1T-Li₂NiO₂
functional: an ML model of an optimally tuned hybrid with spin-orbit coupling
estimated bandgap energy: 6.1 eV

Tl₃TaTe₄ (#3)
functional: ML-r2SCAN+rVV10
elastic shear modulus: 7 GPa

amorphous silicon zinc aluminum oxynitride (Zn/(Si+Zn+Al) = 0.27, Al/(Si+Zn+Al) = 0.06, N/(N+O) = 0.56)
functional: ML-r2SCAN+rVV10
remark: a learned potential made the glass
E_form: -1.6 eV atom⁻¹

film of ferroelectric orthorhombic HfO₂(110) on Ag₃PS₄(100)
functional: ML-r2SCAN+rVV10 with HSE06 band edges
valence band step from Ag₃PS₄ to HfO₂: -1.8 eV